formula; space group; system; theory; remark; result
a-(SiO2)0.55(PbO)0.31(ZrO2)0.14; -; -; ML-r2SCAN; a learned potential made the glass; static dielectric constant 10.4
Ti6ZnP2Pd6Ru3; Ima2; Ti_Zn + Zn_Ti antisite pair, charge: 0; ML-r2SCAN; -; energy to exchange two nearby atoms 0.30 eV
Al0.9375Ga0.0625As0.0625P0.9375/InxAl1−xP (x = 0.25), strained to GaAs (001); -; -; ML-HSE06+SOC; this method failed a lab check; electron barrier from the first layer into the second 0.18 eV
CuNi(AsO4)(OH); P212121; -; ML-r²SCAN+U; -; hole mass 6.7 m_e
CuMnSe2; I-42d; neutral Cu vacancy, Cu-rich; ML-r²SCAN+rVV10; -; formation energy 1.36 eV
RhPt2; Cmcm; -; ML-r2SCAN; -; predicted band gap 0.00 eV
ordered Hf0.75Zr0.25S2; R-3m; niobium substituting for hafnium (Nb(Hf)); ML-DD-RSH-CAM; further charges may be stable; transition level above valence band (+1/0) 1.04 eV
Ta3SI3Br4; P3m1; -; ML-r²SCAN+rVV10; -; mean electron effective mass 2.17 electron masses
MgGa4Se7; P21; -; ML-HSEsol; -; predicted band gap 2.43 eV
MoCo7; P-6m2; -; ML-r2SCAN; -; mean linear thermal expansion at 300 K 12.1 ppm/K
amorphous Si58La36Ti6 oxide; -; -; an ML model of a learned potential; -; density 3.92 g/cm³
Sc2Ti2O7; C2/m; (13-1) surface; ML-r2SCAN; -; surface energy 1.13 J/m²